# Machine-learning estimates for possibly hypothetical materials (not calculations)

amorphous Si$_{0.93}$Sc$_{0.07}$O$_{1.965}$ was studied in an ML model of a learned potential, where its density equals 2.2 g/cm³.
amorphous Se38Al34Sr28 oxide was studied in an ML model of a learned potential, where its density equals 3.7 g/cm³.
amorphous As36Te45Se19 was studied in an ML model of a learned potential, where its density equals 5.1 g/cm³.
amorphous Ge32Ga15S53 was studied in an ML model of a learned potential, where its density equals 3.5 g/cm³.
amorphous Al$_{0.51}$Si$_{0.49}$O$_x$N$_y$ (N/(N+O) = 0.08) was studied in an ML model of a learned potential, where its density equals 2.6 g/cm³.
Within an ML model of a learned potential, amorphous Si$_{0.79}$Al$_{0.21}$O$_x$N$_y$ (N/(N+O) = 0.12) is found to have a density of 2.4 g/cm³.
amorphous As4Ge2Si4Te90 was studied in an ML model of a learned potential, where its density equals 5.6 g/cm³.
amorphous As$_{48}$Se$_7$Si$_{19}$Te$_{26}$ was studied in an ML model of a learned potential, where its density equals 4.4 g/cm³.
Within an ML model of a learned potential, amorphous Si53Sr27Al20 oxide is found to have a density of 3.0 g/cm³.
Within an ML model of a learned potential, amorphous Ge28Ga46Se26 is found to have a density of 4.8 g/cm³.
amorphous Si$_{0.48}$La$_{0.27}$Y$_{0.25}$O$_{1.74}$ was studied in an ML model of a learned potential, where its density equals 4.3 g/cm³.
Within an ML model of a learned potential, amorphous Ga$_{17}$Se$_{22}$Si$_7$Te$_{54}$ is found to have a density of 4.9 g/cm³.
amorphous As$_{39}$Ga$_{19}$S$_{38}$Si$_4$ was studied in an ML model of a learned potential, where its density equals 3.7 g/cm³.
amorphous Al$_{0.56}$Si$_{0.44}$O$_x$N$_y$ (N/(N+O) = 0.28) was studied in an ML model of a learned potential, where its density equals 2.8 g/cm³.
amorphous Al$_{0.4}$Ta$_{0.25}$Si$_{0.22}$Y$_{0.13}$O$_{1.86}$ was studied in an ML model of a learned potential, where its density equals 4.4 g/cm³.
Within an ML model of a learned potential, amorphous Al63La27Ti6Si4 oxide is found to have a density of 4.1 g/cm³.
Within an ML model of a learned potential, amorphous Si$_{32}$Te$_{68}$ is found to have a density of 4.3 g/cm³.
amorphous As$_{0.75}$Ge$_{0.25}$ was studied in an ML model of a learned potential, where its density equals 4.7 g/cm³.
amorphous As50Sb17Se33 was studied in an ML model of a learned potential, where its density equals 4.8 g/cm³.
amorphous Si$_{0.87}$Ti$_{0.13}$O$_x$N$_y$ (N/(N+O) = 0.09) was studied in an ML model of a learned potential, where its density equals 2.4 g/cm³.
Within an ML model of a learned potential, amorphous Si64Y36 oxynitride with 35% N is found to have a density of 3.7 g/cm³.
amorphous Si57Y27Cu16 oxynitride with 36% N was studied in an ML model of a learned potential, where its density equals 3.7 g/cm³.
amorphous Si57Pt30Ta8Al5 oxide was studied in an ML model of a learned potential, where its density equals 3.4 g/cm³.
amorphous Si$_{0.56}$Y$_{0.33}$Ti$_{0.11}$O$_x$N$_y$ (N/(N+O) = 0.12) was studied in an ML model of a learned potential, where its density equals 3.5 g/cm³.